BaAl2Ge2Bi6O17 in P2_1/c, #14 by ML-HSE -> volume 14.4 Å^3/atom
NdSrSb in P6_3mc, #186 by ML-r²SCAN -> characteristic Debye temperature Θ 212 K
Sr3CaZn2Te2O12 in P-1 by ML-r2SCAN+U shifted to the HSE06 gap -> optical constant n at 589 nm 1.95
FrK2Zn3Sn2As2S12 in C2/c, #15 by ML-r2SCAN+rVV10 -> conduction-band density-of-states effective mass 2.9 m_0